Rough figures, taken from calculations and perturbed at random.

Question: For Be substituting for Al or Ga at the Al0.25Ga0.75N/GaN(0001) interface (2.85×10¹⁴ cm⁻²), what is the energy difference ΔE for Ga-site substitution in the first GaN atomic layer, measured from the main interface site in approximate r2SCAN? Answer: -0.04 eV.
For a system consisting of the Si0.5Ge0.5/Si(110) heterostructure with an interfacial Ge or Si atom replaced by S (1.19×10¹⁴ cm⁻²) (remark: the alloy is an ordered stand-in), the approximate r2SCAN energy difference ΔE for Ge-site substitution in the first Si0.5Ge0.5 atomic layer, measured from the main interface site is about -0.03 eV.
For a substitutional C impurity (Ge or Si site) at the Ge-on-Si(001) interface (1.69×10¹⁴ cm⁻²), the solute energy relative to the main interface site (Si site, third atomic layer on the Si side) at the approximate HSE06 level of theory is 0.0 eV.
Method: approximate r2SCAN; property: relative energy (N site in bulk-like AlN vs. main interface site); structure: substitutional As on the N site at the AlN/GaN(0001) interface (2.85×10¹⁴ cm⁻²); value: about 1.56 eV.
This section concerns the Si0.75Ge0.25/Si(001) heterostructure with an interfacial Ge or Si atom replaced by Be (1.69×10¹⁴ cm⁻²) (remark: the alloy is an ordered stand-in), whose relative energy (Si site in bulk-like Si0.75Ge0.25 vs. main interface site) in approximate r2SCAN is about -0.06 eV.
For substitutional Tl on the Ge site at the GaAs/Ge(001) interface (1.55×10¹⁴ cm⁻²), the relative energy when substituting for Ge in the bulk-like region of Ge (main interface site = 0) expected from approximate r2SCAN is about 0.64 eV.
For the Si0.5Ge0.5/Si(110) heterostructure with an interfacial Ge or Si atom replaced by Sn (1.19×10¹⁴ cm⁻²) (remark: the alloy is an ordered stand-in), the approximate r2SCAN solute energy relative to the main interface site (Si site, third atomic layer on the Si side) is about 0.0 eV.
For the Si0.75Ge0.25/Si(110) heterostructure with an interfacial Ge or Si atom replaced by C (1.19×10¹⁴ cm⁻²) (remark: the alloy is an ordered stand-in), approximate r2SCAN gives the relative energy (Si site in the 2nd Si atomic layer vs. main interface site) as 0.05 eV.
As for Zn in place of Al or Ga at the interface of Al0.25Ga0.75As on GaAs(001) (1.56×10¹⁴ per cm²), the relative energy (Ga site in bulk-like GaAs vs. main interface site) with approximate r2SCAN comes out at about 0.0 eV.
For substitutional Sn on the Si site at the GaP/Si(001) interface (1.69×10¹⁴ cm⁻²), we find the approximate r2SCAN energy at the substitutional site in the seventh Si atomic layer relative to the main interface site to be about 0.08 eV.
Density functional theory with approximate r2SCAN puts the relative energy (Al site in bulk-like Al0.25Ga0.75N vs. main interface site) for Mn in place of Al or Ga at the interface of Al0.25Ga0.75N on GaN(0001) (2.85×10¹⁴ per cm²) at about 0.08 eV.
